According to ML-r²SCAN, a neutral vacancy on the Ga sublattice in GaO3Y (R-3c) (at the Ga-rich extreme) has a defect formation energy of 8.99 eV. According to ML-r²SCAN, AlGaN4Sc4Zr2 (P-6m2) has a bulk elastic modulus of 152 GPa. According to ML-r2SCAN+rVV10, the (110) CaO8Te3 surface (P42/m) has an E_surf of 0.82 J/m2. According to ML-r2SCAN+rVV10 with HSE06 band edges, Hf on In's site in In7AlAs8 (F-43m) (in the growth that favours it most) (remark: further charges may be stable) has a formation energy for EF in the middle of the band gap of 1.39 eV.